A fitted model's guesses for possibly hypothetical materials (not simulated directly):

ML-HSE06 run on LiTaO₂F₂ (space group P2₁/c) finished: electronic permittivity = 3.11
ML-r²SCAN run on NaBi₃S₅ (space group C2/m) finished: electronic permittivity = 10.5
ML-r²SCAN run on Sn₃Sc gate on a-HfO₂ (remark: a learned potential made the glass; this method failed a lab check) finished: effective work function = 3.64 eV
ML-r²SCAN run on ZnHg₂GeSe₂F₆ (space group P2₁/c) (remark: without LO-TO splitting) finished: highest zone-center phonon frequency = 575 cm-1
ML-r²SCAN run on RbIn5SeS7 (space group Pbca) finished: mean electron effective mass = 0.241 m_e
ML-r²SCAN run on Sr₃Bi₂S₆ (space group Cmcm) finished: formation energy = -1.53 eV/atom
ML-r²SCAN run on Nd2MnO4 (space group I4/mmm), (101) surface finished: surface energy = 0.98 J/m2
ML-r²SCAN run on amorphous SiBZrOxNy (Si:B:Zr = 62:26:12, O:N = 90:10) (remark: a learned potential made the glass) finished: static dielectric constant = 5.14
an ML model of a dielectric-dependent hybrid + spin-orbit coupling run on AgNbO3/YLuO3 on La0.5Bi0.5LuO3(001) (remark: this method failed a lab check) finished: hole barrier from the first layer into the second = 0.47 eV
ML-HSE06 run on Lu3AlS6 (space group Ia-3), Al vacancy (remark: further charges may be stable) finished: transition level above valence band (+1/0) = 0.77 eV
ML-r²SCAN run on CuFe₅N₄ (space group P4̄m2), (112) surface plane finished: work function = 4.56 eV
ML-HSE06 with spin-orbit coupling run on Bi3Sn (space group R3m) finished: predicted band gap = 0.00 eV